Surrogate-model predictions for known or invented materials (not simulated directly)

We ran ML-r²SCAN+rVV10 on Fr$_3$K$_2$Ca$_2$CuAgSb$_4$ (P$\bar{1}$, No. 2) (calculated at 300 K) and found that its lattice thermal conductivity at a grain size of 100 nm is 0.44 W/(m·K).